Al4SnSe7 (Pc), Se_Al
functional: ML-r2SCAN+rVV10 with HSE06 band edges
remark: further charges may be stable
acceptor ionization energy (0/−1): 1.2 eV

La3GaO6 (Cmc21), Cr on Ga's site
functional: ML-DD-RSH-CAM
remark: further charges may be stable
acceptor ionization energy (0/−1): 4.7 eV

silicon oxide phosphate (R-3), Pt_Si
functional: ML-HSE06
remark: further charges may be stable
acceptor ionization energy (0/−1): 3.3 eV

Li3Mg2CdIn3Se9 (P-1), Mg_In
functional: ML-r2SCAN+rVV10 with HSE06 band edges
remark: further charges may be stable
acceptor ionization energy (0/−1): 0.6 eV

Sr3MoN4 (Pmn21), Zr_N
functional: ML-r2SCAN with HSE06 band edges
remark: further charges may be stable
acceptor ionization energy (0/−1): 2.5 eV

Y2TiO5 (Pnma), Ti_Y
functional: ML-DD-RSH-CAM
remark: further charges may be stable
acceptor ionization energy (0/−1): 6.0 eV

Ga3AlSb4 (P-43m), O on Sb's site
functional: ML-r2SCAN+rVV10 with HSE06 band edges
remark: further charges may be stable
acceptor ionization energy (0/−1): 0.4 eV

BaPd2S4 (P21/m), N on S's site
functional: ML-r2SCAN with HSE06 band edges
remark: further charges may be stable
acceptor ionization energy (0/−1): 1.7 eV

CrV7Si3BO16 (R3m), Nb_O
functional: ML-HSE06
remark: further charges may be stable
acceptor ionization energy (0/−1): 1.4 eV

BaBi2O4 (C2/m), Pb on Bi's site
functional: ML-r2SCAN+rVV10 with HSE06 band edges
remark: further charges may be stable
acceptor ionization energy (0/−1): 1.2 eV

MgCd2Se3 (F-43m), Li on Cd's site
functional: ML-HSE06
remark: further charges may be stable
acceptor ionization energy (0/−1): 0.3 eV

GaAl3P4 (Immm), P on Al's site
functional: ML-r2SCAN with HSE06 band edges
remark: further charges may be stable
acceptor ionization energy (0/−1): 2.0 eV